Estimates, from a fitted model

For comparison, PrMnCuS3 has an ML-estimated microhardness of 5.7 gigapascals.